About these data: all values are estimated by a machine-learned model of the named method and are neither calculated nor measured. Some random noise has been added.

This section concerns the CuAu(101)-on-lithiophosphate-type Li3PO4(110) interface carrying Cl at 9.1 atoms per nm² (remark: this method failed a lab check: a work of adhesion's change between two substrates), whose relaxed adhesion energy (work per area to split the interface, minimized over which surface keeps the impurity) in ML-r2SCAN+rVV10 is about 0.3 J/m².
Q: What is the ML-r2SCAN segregation energy per atom (most stable interface position minus a position inside the semiconductor) for amorphous SrO on SiGe(001) with the F interstitial at the interface (remark: an idealized interface; a learned potential made the glass)? A: -1.9 eV.
The ML-HSE06 data give the pair binding strength (energy by which the neutral pair lies below its separate neutral constituents) for an added Ti atom on top of the layer paired with the Ag adatom at nearest-neighbour distance in monolayer WS2 as 2.4 eV.
Modelling In at a site normally held by Ge located at the Ge(001)/WSi2 boundary (remark: an idealized interface) with ML-r2SCAN, one finds that the dopant segregation energy is -1.0 eV.
Using ML-HSE06, we find that the capture energy (drop in energy on adding one neutral interstitial to the neutral cluster) for the complex formed when the F_i defect joins a complex of one vacancy and two As on adjoining lattice sites in silicon is 2.54 eV.
Based on ML-HSE06, the binding energy (drop in energy from two distant neutral defects to one neutral pair) for substitutional La on the Sc site directly beside one Co atom in an interstitial position in Sc2O3 is estimated at about 0.98 eV.
The segregation energy per atom (most stable interface position minus a position inside the semiconductor) that ML-r2SCAN assigns to the Li interstitial in the interfacial region of RuZn3/Si(001) (remark: an idealized interface) is -0.85 eV.
The defect binding energy (pair and separate parts all uncharged, positive means bound) obtained with ML-HSE06 for the first-neighbour pair formed by one In atom in place of a host Mo atom and an extra Mn atom between lattice sites in MoS2 (P63/mmc) is 1.9 eV.
Our ML-r2SCAN+rVV10 estimate of the relaxed film-substrate work of separation for the CuAu(101)/ZrO2(001) (tetragonal zirconia structure) interface with F at 11.6 atoms per nm² (remark: this method failed a lab check: a work of adhesion's change between two substrates) is 1.7 J/m2.
For a system consisting of an overlayer of In(101) on ruthenium diboride-type RuB2(210) with 6.8 atoms/nm² of S at the buried interface (remark: this method has passed no lab check, and failed one on pairs that react), the ML-r2SCAN+rVV10 separation energy per unit area (after relaxation, impurity kept on the side that minimizes the energy) is 0.8 J/m².
Based on ML-r2SCAN, the segregation energy (dopant energy at the best interface site minus that inside the semiconductor) for Bi at a site normally held by Si located at the Si(111)/Ti3Rh5 (relaxed from COD 1523696) boundary (remark: an idealized interface) is estimated at -1.4 eV.
